Estimated by a model fitted to DFT

At the ML-predicted r2SCAN+rVV10 level, P-3m1 SiTe2(10-10) on P41212 TeO2(110) (remark: this method failed a lab check: work of separation) shows an interface separation energy of 0.28 J/m2.
At the ML-predicted r2SCAN+rVV10 level, the cubic LaBi (100)/cubic CaTe (100) interface (remark: this method failed a lab check: work of separation) shows an interface separation energy of 0.99 J/m2.
At the ML-predicted r2SCAN+rVV10 level, the cubic Nb3Au (100)/orthorhombic GeAsSe (001) interface (remark: this method failed a lab check: work of separation) shows an interface separation energy of 2.61 J/m2.
At the ML-predicted r2SCAN+rVV10 level, Mg (0001)/Ta2C (01−12) (remark: this method has passed no lab check, and failed one on pairs that react) shows a work of interfacial separation per unit area of 2.57 J/m2.
At the ML-predicted r2SCAN+rVV10 level, the orthorhombic SrZrO3 (001)/cubic ZnSe (110) interface shows an interface separation energy of 1.04 J/m2.
At the ML-predicted r2SCAN+rVV10 level, the cubic LaMg3 (111)/cubic YNiSb (100) interface (remark: this method failed a lab check: work of separation) shows an interface separation energy of 1.86 J/m2.
At the ML-predicted r2SCAN+rVV10 level, the tetragonal NbPd3 (112)/cubic CuAu3 (111) interface shows an interface separation energy of 3.46 J/m2.
At the ML-predicted r2SCAN+rVV10 level, the tetragonal Mo2N (001)/orthorhombic FeSe2 (101) interface (remark: this method failed a lab check: work of separation) shows an interface separation energy of 1.98 J/m2.